# Neural-network predictions for possibly hypothetical materials (not calculations)

Formula  Space group  System  Theory  Remark  Result
VMnRuGa  F-43m  (210) surface  ML-DFT-r2SCAN  -  electron work function 4.2 eV
Ac2Er3Al6Au  P42/mnm  -  ML-DFT-r2SCAN  -  resistivity ρ at 300 K 72 μΩ·cm
Cs3LuSb2O6  P-3m1, trigonal  -  ML-TASK  -  estimated energy band gap 3.9 eV
2L-HfTiS4  -  -  ML-r²SCAN+rVV10  this method failed a lab check  work of adhesion (Wad) 0.29 J/m2